AuSc3O6 (P-1, #2); ML-DFT (r2SCAN); effective mass of holes 2.05 m_e
LiAlCl4 (Pmn21, #31); ML-DFT (r2SCAN); effective mass of holes 5.1 m_e
C6H16N2S4W (P-1, #2); ML-r2SCAN+rVV10; effective mass of holes 7.5 m_e
Cs12BaI14 (R-3, #148); ML-DFT (r2SCAN); effective mass of holes 7.5 m_e